The (Mn_Al + Al_Mn) defect complex in manganese aluminum germanide Mn2AlGe2 (Cmmm, #65) (charge: 0) was studied in ML-r²SCAN, where its formation energy of a close antisite pair equals 1.19 eV.
The (F_O + O_F) defect complex in Si20H20F6O4PS12 (P-1, #2) (charge: 0) was studied in ML-r2SCAN+rVV10, where its formation energy of a close antisite pair equals 1.61 eV.